Approximate values from a learned model for real and hypothetical materials:

## monoclinic NiPt5Ba12 (#12)
ML-r²SCAN+rVV10 results
ρλ product along the least favorable axis: 46.8 ×10⁻¹⁶ Ω m²

## Sc4NiAu (P21/m)
ML-r²SCAN results
ρλ product along the least favorable axis: 42.0 ×10⁻¹⁶ Ω m²

## orthorhombic Ir3Ni (#47)
ML-r²SCAN results
ρλ product along the least favorable axis: 7.7 ×10⁻¹⁶ Ω m²

## orthorhombic Nb4CaP6 (#63)
ML-r²SCAN results
ρλ product along the least favorable axis: 94 ×10⁻¹⁶ Ω m²

## Y2Ti2Zn9AgPtRh (Amm2)
ML-r²SCAN results
ρλ product along the least favorable axis: 40.3 ×10⁻¹⁶ Ω m²

## monoclinic Co3Y3B2 (#4)
ML-r²SCAN results
ρλ product along the least favorable axis: 74 ×10⁻¹⁶ Ω m²

## tetragonal Cu3IrSc4 (#123)
ML-r²SCAN results
ρλ product along the least favorable axis: 11.7 ×10⁻¹⁶ Ω m²

## tetragonal In6MnCo (#123)
ML-r²SCAN results
ρλ product along the least favorable axis: 18.7 ×10⁻¹⁶ Ω m²

## monoclinic Sr3Ca3InSb6Pd3 (#12)
ML-r²SCAN results
ρλ product along the least favorable axis: 153 ×10⁻¹⁶ Ω m²

## V3Cu2Ag2Te9S (P4mm)
ML-r²SCAN+rVV10 results
ρλ product along the least favorable axis: 191 ×10⁻¹⁶ Ω m²

## orthorhombic FeMnB (#62)
ML-r²SCAN results
ρλ product along the least favorable axis: 18.7 ×10⁻¹⁶ Ω m²

## YbSb4O8 (P21/c)
ML-r²SCAN+U results
ρλ product along the least favorable axis: 558 ×10⁻¹⁶ Ω m²

## Hf4Ni3Ga8 (P-4m2)
ML-r²SCAN results
ρλ product along the least favorable axis: 41.8 ×10⁻¹⁶ Ω m²

## tetragonal Au11RhIn3Zn3Zr3La3 (#139)
ML-r²SCAN results
ρλ product along the least favorable axis: 40.3 ×10⁻¹⁶ Ω m²

## Rh2TaGe (P1)
ML-r²SCAN results
ρλ product along the least favorable axis: 52 ×10⁻¹⁶ Ω m²

## CaRu2SnBa (I4mm)
ML-r²SCAN results
ρλ product along the least favorable axis: 77 ×10⁻¹⁶ Ω m²